Values estimated by a neural network for possibly hypothetical materials (not simulated directly)

When silver(001) in contact with magnesium fluoride (101) is calculated with ML-r²SCAN+rVV10 (remark: this method failed a lab check), the work of separation (WoS) is 0.5 J/m2.
We ran ML-r²SCAN+rVV10 on scandium trialuminide (111) in contact with sodium tantalate (001) (remark: this method failed a lab check) and found that its work of separation (WoS) is 1.2 J/m2.
When AgMg(110) in contact with yttrium disilicate (110) is calculated with ML-r²SCAN+rVV10 (remark: this method failed a lab check), the work of separation (WoS) is 0.9 J/m2.
When zirconium(0001) in contact with TaN-terminated tungsten carbide-type tantalum nitride (10−11) is calculated with ML-r²SCAN+rVV10 (remark: this method failed a lab check), the work of separation (WoS) is 4.1 J/m2.
When ruthenium aluminide (110) in contact with pentatitanium trisilicide (10−10) is calculated with ML-r²SCAN+rVV10 (remark: this method failed a lab check), the work of separation (WoS) is 4.3 J/m2.
When CuAu(101) on MoB(110) (α-MoB structure) is calculated with ML-r²SCAN+rVV10 (remark: this method failed a lab check), the work of separation (WoS) is 2.9 J/m2.
We ran ML-r²SCAN+rVV10 on Cu₃Au(111) in contact with disilicon dinitride oxide (010) (remark: this method failed a lab check) and found that its work of separation (WoS) is 1.7 J/m2.
When gold(001) in contact with tantalum hemicarbide (0001) is calculated with ML-r²SCAN+rVV10 (remark: this method failed a lab check), the work of separation (WoS) is 4.3 J/m2.
When platinum(001) in contact with tin dioxide (110) is calculated with ML-r²SCAN+rVV10 (remark: this method failed a lab check), the work of separation (WoS) is 1.7 J/m2.
When platinum(001) in contact with niobium nitride (110) is calculated with ML-r²SCAN+rVV10 (remark: this method failed a lab check), the work of separation (WoS) is 4.1 J/m2.
When Au(111) on KBr(110) (rock salt structure) is calculated with ML-r²SCAN+rVV10 (remark: this method failed a lab check), the work of separation (WoS) is 0.4 J/m2.
We ran ML-r²SCAN+rVV10 on gallium(010) in contact with dimolybdenum nitride (001) (remark: this method failed a lab check) and found that its work of separation (WoS) is 2.5 J/m2.
When Ru(0001) on Co-ended CoSi(111) (FeSi structure) is calculated with ML-r²SCAN+rVV10 (remark: this method failed a lab check), the work of separation (WoS) is 4.3 J/m2.
We ran ML-r²SCAN+rVV10 on lead(111) in contact with lanthanum scandate (001) (remark: this method failed a lab check) and found that its work of separation (WoS) is 0.6 J/m2.
We ran ML-r²SCAN+rVV10 on titanium nitride (001) in contact with sodium chloride (001) (remark: this method failed a lab check) and found that its work of separation (WoS) is 0.3 J/m2.
We ran ML-r²SCAN+rVV10 on sodium(110) in contact with ZrO2-terminated barium zirconate (001) (remark: this method failed a lab check) and found that its work of separation (WoS) is 0.7 J/m2.
When nickel monoaluminide (110) in contact with V-terminated SrVO₃(001) is calculated with ML-r²SCAN+rVV10 (remark: this method failed a lab check), the work of separation (WoS) is 1.6 J/m2.
We ran ML-r²SCAN+rVV10 on molybdenum(110) in contact with WSi-terminated pentatungsten trisilicide (110) (remark: this method failed a lab check) and found that its work of separation (WoS) is 5.0 J/m2.
When iridium(001) in contact with N-terminated molybdenum mononitride (11−20) is calculated with ML-r²SCAN+rVV10 (remark: this method failed a lab check), the work of separation (WoS) is 3.1 J/m2.
When Sb(0001) on Ti5Si3(10−10) (Mn5Si3 structure) is calculated with ML-r²SCAN+rVV10 (remark: this method failed a lab check), the work of separation (WoS) is 1.4 J/m2.
We ran ML-r²SCAN+rVV10 on CuAu(101) in contact with lanthanum aluminate (10−10) (remark: this method failed a lab check) and found that its work of separation (WoS) is 0.9 J/m2.
We ran ML-r²SCAN+rVV10 on bismuth(0001) in contact with strontium oxide (110) (remark: this method failed a lab check) and found that its work of separation (WoS) is 0.7 J/m2.
We ran ML-r²SCAN+rVV10 on tin(100) in contact with TaN-terminated ditantalum nitride (10−11) (remark: this method failed a lab check) and found that its work of separation (WoS) is 1.7 J/m2.
When Pt₃Sn(111) in contact with Zr-terminated strontium zirconate (101) is calculated with ML-r²SCAN+rVV10 (remark: this method failed a lab check), the work of separation (WoS) is 1.3 J/m2.